Surrogate-model predictions

ML-estimated r²SCAN+rVV10 gives SrNb$_{4}$O$_{6}$ (001)/cubic HfO$_{2}$ (111) (remark: this method failed a lab check: work of separation) an ideal work of separation (W$_{sep}$) of 1.4 J/m^2. ML-estimated r²SCAN+rVV10 gives a Mg (0001)/NbB (111) stack (remark: this method has passed no lab check, and failed one on pairs that react) a separation work of 2.5 J/m^2. ML-estimated r²SCAN+rVV10 gives Pm-3m TmAu(100) on C2/m Ni3Sn4(20-1) an ideal work of separation (W$_{sep}$) of 2.8 J/m^2. ML-estimated r²SCAN+rVV10 gives Ru (0001)/RhSi (100) an ideal work of separation (W$_{sep}$) of 4.1 J/m^2.